Estimated by a model fitted to DFT

estimated r²SCAN+rVV10 predicts that Pm-3m NbO(100) on Pm-3m TbMg(100) has a W_sep of 2.93 J m-2. estimated r²SCAN+rVV10 predicts that V2GaC(0001) (P63/mmc) on a ScAlN2(010) (Pmc21) [wurtzite (10-10)] substrate (remark: this method failed a lab check: work of separation) has a W_sep of 2.64 J m-2. estimated r²SCAN+rVV10 predicts that Zr2Ni(101) (I4/mcm) on a MoSe2(0001) (P63/mmc) substrate (remark: this method failed a lab check: work of separation) has a W_sep of 1.35 J m-2. estimated r²SCAN+rVV10 predicts that Tl(0001) on Li2O(110) (remark: this method failed a lab check: a work of adhesion's change between two substrates) has a W_sep of 0.53 J m-2. estimated r²SCAN+rVV10 predicts that Ca2Ge(100) (Pnma) on a BaZrN2(001) (P4/nmm) substrate has a W_sep of 1.14 J m-2. estimated r²SCAN+rVV10 gives P63/mmc Nd(0001) on Pm-3m LaB6(111) a W_sep of 2.15 J m-2. estimated r²SCAN+rVV10 predicts that Os(0001) (P63/mmc) on a Ta2C(01-11) (P-3m1) substrate has a W_sep of 4.88 J m-2. estimated r²SCAN+rVV10 gives Ti2N(111) (P42/mnm) on an Al(111) (Fm-3m) substrate a W_sep of 3 J m-2. estimated r²SCAN+rVV10 gives Al(111) on Sn-ended SrSnO3(010) (remark: this method failed a lab check: a work of adhesion's change between two substrates) a W_sep of 2.05 J m-2. estimated r²SCAN+rVV10 gives Co(10-10) (P63/mmc) on a ZrRh3(100) (Pm-3m) substrate a W_sep of 4.38 J m-2. estimated r²SCAN+rVV10 predicts that YIr2(100) (Fd-3m) on a ScRh3(100) (Pm-3m) substrate has a W_sep of 4.51 J m-2. estimated r²SCAN+rVV10 gives Ti2N(110) (P42/mnm) on a Zr2InN(0001) (P63/mmc) substrate a W_sep of 3.23 J m-2.